According to ML-r2SCAN+rVV10, Ce<sub>3</sub>GaLa<sub>2</sub>Se<sub>6</sub> in C2/m, #12 has a least unscreened plasma energy over polarisations of 1.67 eV.
At the ML-r2SCAN+rVV10 and r2SCAN level, InMgScSe<sub>3</sub> in Cmcm, #63 shows a strongest infrared line of 205 cm-1.
According to ML-r2SCAN, Li<sub>2</sub>ScY in P6<sub>3</sub>/mmc, #194 has an elastic constant (C44) of 15.1 GPa.
At the ML-r2SCAN level, Eu<sub>8</sub>InPtRh in I222, #23 shows a resistivity times mean free path of 49.1 ×10⁻¹⁶ Ω m².
At the ML-r2SCAN level, Al<sub>3</sub>CuY in I4mm, #107 shows a permittivity at 633 nm (ε2) of 27.4.
According to ML-r2SCAN+rVV10, Bi<sub>2</sub>Ca<sub>3</sub>PdSi<sub>3</sub> in P-62m, #189 has a width of hyperbolic range of 0.000 eV.
According to ML-r2SCAN+rVV10, Ag<sub>2</sub>GeSTe<sub>2</sub> in Imm2, #44 has a states at Fermi level of 0.089 per eV per atom.
According to ML-r2SCAN+rVV10, Be<sub>3</sub>Cl<sub>7</sub>Rb in C2/m, #12 has an estimated least direct gap of 6.56 eV.
At the ML-r2SCAN+U level, Ni<sub>3</sub>O<sub>24</sub>Sb<sub>9</sub>Ti<sub>4</sub> in P-4, #81 shows a mean phonon frequency of 332 cm-1.
At the ML-r2SCAN+rVV10 level, Ca<sub>3</sub>I<sub>8</sub>Pb in R-3m, #166 shows an electron mass (in the ab plane) of 0.49 m_e.
At the ML-r2SCAN level, CdCu<sub>2</sub>Se<sub>4</sub>Si in I-42m, #121 shows a reflectance below the gap of 0.240.
At the ML-HSE06 level, Ag on Hg's site in HgZn2Se3 in Cc (remark: further charges may be stable) shows a transition level below conduction band (0/-1) of 1.32 eV.